Estimates, from a fitted model

For each compound: ML-estimated elastic stiffness c_11 [GPa]; ML-estimated bulk modulus B [GPa]; ML-estimated Debye temperature θ_D [kelvin]; ML-estimated volume per atom [Å³]
MgSc3In: 110, 63, 325, 23.0
YbRu: 170, 116, 210, 19.17
CsMgF3: 80, 44.4, 324, 16.58
W3Sb7: 190, 123, 269, 22.0
Co3Ni4B4C3 (I4/mmm): 370, 232, 533, 8.39